Surrogate-model predictions

Compound, Symmetry, Case, Method, Result
tetragonal SrTiO3, I4/mcm, substitutional N on the O sublattice next to a Be atom at an interstitial site, ML-HSE06, complex binding energy for total charge +1 0.31 eV
diamond-cubic Ge, Fd-3m, Al on Ge's site next to interstitial Ni, surrogate HSE06, binding energy (positive if they attract) (between neutral defects) 0.46 eV
rutile GeO2, P42/mnm, first-neighbour pair formed by In at a site normally held by Ge and the Zn_Ge substitutional defect, ML-predicted HSE06, binding energy (positive if they attract) (Fermi level at the valence band's top) 0.56 eV
4H-SiC, -, Ga_Si-Sc_C complex, ML-HSE06, binding energy (positive if they attract) (Ga_Si(-1) + Sc_C(+1) → Ga_Si–Sc_C(0)) 1.16 eV